These calculated values have been blurred a little, so none is exact.

The approximate r2SCAN (VASP, relaxed, k points: 4) data give the segregation energy ΔE_seg vs. bulk for sample 1 of the Si/amorphous Ti0.33Si0.67 junction with Si replaced by P at site 12 of the film (neighbour shell of 4 Ti and 4 Si) as about -0.6 eV.
Here the pairing energy (energy released on pairing) for neutral defects for a F substitutional on O adjacent to a missing Hf atom (F_O–V_Hf) in monoclinic HfO2 (P21/c) (remark: the host may rearrange around F_O–v_Hf(0); the host may rearrange around v_Hf(0)) is given by approximate HSE06 as about 4.5 eV.
For reference, the approximate r2SCAN with HSE06 band edges Ec − EF at the interface for CuSe2 on BAs(001) (remark: this method failed its lab check) is about 1.28 eV.
Approximate r2SCAN upper-bound estimate of the three-dimensional migration energy barrier for interstitial Ge diffusion in hexagonal La2O3 (q=0) (remark: The lowest form's or the saddle's largest moves, in the smaller cell and then in HSE06, add up to over 0.8 Å, so HSE06's value is less sure): 1.01 eV.
The value we adopt for the approximate r2SCAN bulk-to-interface segregation energy ΔE_seg (GaN bulk reference) of the Be-on-Ga or Be-on-In substitutional defect at the interface of In0.25Ga0.75N on (0001) GaN (areal density 2.85 × 10¹⁴ cm⁻²) is about -0.2 eV.
Method: approximate r2SCAN; property: migration barrier for 3D percolation; structure: interstitial S diffusion in ordered zinc-blende Si0.5Ge0.5 (q=0) (remark: The program warned of excitonic_instability at the lowest form or on the highest hop, so an electronic state may not be the lowest; At the highest saddle the closed shell isn't the lowest electronic state); value: about 1.76 eV.
At the approximate HSE06 level, the shift in band alignment of Al0.25Ga0.75As with respect to GaAs for bismuth occupying the arsenic site at the boundary between the Al0.25Ga0.75As layer and the underlying GaAs(001) (areal density 1.56 × 10¹⁴ cm⁻²) is 0.0 eV.
